Zn$_{2}$MoO$_{4}$(TeO$_{3}$) (P2$_{1}$, No. 4), tellurium-site arsenic, in the growth that favours it most by ML-r2SCAN with HSE06 band edges (remark: further charges may be stable) → charge-state +2 formation energy (E$_{F}$ at the VB maximum) -0.9 eV
Al$_{4}$Sb$_{3}$As (P$\bar{4}$3m, No. 215), native arsenic interstitial, in the growth that favours it most by ML-r2SCAN+rVV10 with HSE06 band edges (remark: further charges may be stable) → charge-state +2 formation energy (E$_{F}$ at the VB maximum) 3.0 eV
Be4B6O12S (I-43m), B vacancy, in the growth that favours it most by ML-r2SCAN with HSE06 band edges (remark: further charges may be stable) → charge-state +2 formation energy (E$_{F}$ at the VB maximum) 4.0 eV
Zn$_{2}$Si$_{2}$AsP$_{3}$ (C2, No. 5), zinc-site manganese, in the growth that favours it most by ML-r2SCAN with HSE06 band edges (remark: further charges may be stable) → charge-state +2 formation energy (E$_{F}$ at the VB maximum) 0.7 eV
MgZnTe$_{2}$ (R3m, No. 160), zinc-on-tellurium antisite, in the growth that favours it most by ML-r2SCAN+rVV10 with HSE06 band edges (remark: further charges may be stable) → charge-state +2 formation energy (E$_{F}$ at the VB maximum) 0.6 eV
Ca$_{3}$Ge$_{2}$O$_{7}$ (Cmc2$_{1}$, No. 36), calcium monovacancy, in the growth that favours it most by ML-r2SCAN with HSE06 band edges (remark: further charges may be stable) → charge-state +2 formation energy (E$_{F}$ at the VB maximum) 2.1 eV
Sr$_{3}$Ga$_{3}$SbSi$_{2}$O$_{14}$ (P321, No. 150), oxygen-site nitrogen, in the growth that favours it most by ML-r2SCAN with HSE06 band edges (remark: further charges may be stable) → charge-state +2 formation energy (E$_{F}$ at the VB maximum) 0.3 eV
Ba$_{4}$SbAsO (I4mm, No. 107), arsenic monovacancy, in the growth that favours it most by ML-r2SCAN+rVV10 with HSE06 band edges (remark: further charges may be stable) → charge-state +2 formation energy (E$_{F}$ at the VB maximum) -1.1 eV
Sr$_{2}$In$_{2}$O$_{5}$ (Ima2, No. 46), oxygen-site nitrogen, in the growth that favours it most by ML-r2SCAN with HSE06 band edges (remark: further charges may be stable) → charge-state +2 formation energy (E$_{F}$ at the VB maximum) 2.5 eV
gamma-barium metaphosphate, barium-site potassium, in the growth that favours it most by ML-r2SCAN with HSE06 band edges (remark: further charges may be stable) → charge-state +2 formation energy (E$_{F}$ at the VB maximum) 1.0 eV
Cu2ZnSiS4 (Pc), interstitial Si, in the growth that favours it most by ML-r2SCAN+rVV10 with HSE06 band edges (remark: further charges may be stable) → charge-state +2 formation energy (E$_{F}$ at the VB maximum) 2.1 eV
AgMgPS$_{4}$ (Pna2$_{1}$, No. 33), sulfur-on-magnesium antisite, in the growth that favours it most by ML-r2SCAN with HSE06 band edges (remark: further charges may be stable) → charge-state +2 formation energy (E$_{F}$ at the VB maximum) 0.7 eV
ScAl7N8 (Cm), interstitial N, in the growth that favours it most by ML-r2SCAN with HSE06 band edges (remark: further charges may be stable) → charge-state +2 formation energy (E$_{F}$ at the VB maximum) 1.8 eV
Cu$_{2}$MgSiO$_{2}$S$_{2}$ (Fmm2, No. 42), oxygen monovacancy, in the growth that favours it most by ML-r2SCAN with HSE06 band edges (remark: further charges may be stable) → charge-state +2 formation energy (E$_{F}$ at the VB maximum) 1.4 eV
Ti$_{2}$FePtBi$_{2}$ (I$\bar{4}$2d, No. 122), iron monovacancy, in the growth that favours it most by ML-r2SCAN with HSE06 band edges (remark: further charges may be stable) → charge-state +2 formation energy (E$_{F}$ at the VB maximum) 0.1 eV
BaSr2O3 (P-3m1), V on Sr's site, in the growth that favours it most by ML-r2SCAN with HSE06 band edges (remark: further charges may be stable) → charge-state +2 formation energy (E$_{F}$ at the VB maximum) -3.8 eV
MgBeSe$_{2}$ (I$\bar{4}$2d, No. 122), native beryllium interstitial, in the growth that favours it most by ML-r2SCAN with HSE06 band edges (remark: further charges may be stable) → charge-state +2 formation energy (E$_{F}$ at the VB maximum) -1.6 eV
MgZn3Se4 (I-42m), Fe on Mg's site, in the growth that favours it most by ML-r2SCAN with HSE06 band edges (remark: further charges may be stable) → charge-state +2 formation energy (E$_{F}$ at the VB maximum) -0.1 eV
CdZnTe2 (I-42d), interstitial Te, in the growth that favours it most by ML-r2SCAN+rVV10 with HSE06 band edges (remark: further charges may be stable) → charge-state +2 formation energy (E$_{F}$ at the VB maximum) 1.7 eV
Ca$_{3}$Sc$_{4}$Al$_{2}$O$_{12}$ (Fd$\bar{3}$m, No. 227), oxygen-site platinum, in the growth that favours it most by ML-r2SCAN with HSE06 band edges (remark: further charges may be stable) → charge-state +2 formation energy (E$_{F}$ at the VB maximum) -1.5 eV
CdBa$_{2}$P$_{2}$ (P$\bar{3}$m1, No. 164), barium monovacancy, in the growth that favours it most by ML-r2SCAN+rVV10 with HSE06 band edges (remark: further charges may be stable) → charge-state +2 formation energy (E$_{F}$ at the VB maximum) 2.1 eV
Sn$_{4}$Se$_{9}$ (Pca2$_{1}$, No. 29), selenium-site antimony, in the growth that favours it most by ML-r2SCAN+rVV10 with HSE06 band edges (remark: further charges may be stable) → charge-state +2 formation energy (E$_{F}$ at the VB maximum) 0.8 eV
Mg$_{3}$CdSe$_{4}$ (P$\bar{4}$3m, No. 215), magnesium-on-cadmium antisite, in the growth that favours it most by ML-r2SCAN+rVV10 with HSE06 band edges (remark: further charges may be stable) → charge-state +2 formation energy (E$_{F}$ at the VB maximum) 0.7 eV